Estimated by a model fitted to DFT

compound; system; functional; remark; result
bulk hexagonal BN; Ca in place of one B atom beside a Be atom occupying a B site; estimated HSE06; shallow levels aren't counted; energy of the -1/-2 transition above the valence band top 3.57 eV
α-quartz SiO2; Ba_Si-V_Si complex; ML-predicted HSE06; shallow levels aren't counted; transition level above valence band (-4/-6) 6.55 eV